## Bi2PdFeHf2 (No. 122)
ML-r²SCAN results
electron effective mass: 0.48 m_e